# Output of a DFT surrogate for real and hypothetical materials

When Y₅Ga₆Mg (space group R3̄, rhombohedral) is calculated with ML-r2SCAN, the shear modulus is 33.0 GPa. We ran ML-r2SCAN+rVV10 with HSE06 band edges on Pt (001) on top of C (110) (diamond structure) and found that its electron barrier is 3.99 eV. When the ordered Hf₀.₅Zr₀.₅Pd₃(112̄2) surface (space group P6₃/mmc, hexagonal) is calculated with ML-r2SCAN, the surface energy is 1.98 J/m2. When the CoSi₂ (111)–1L-HfS₂ interface is calculated with ML-r2SCAN+rVV10, the unrelaxed work of separation is 0.40 J/m².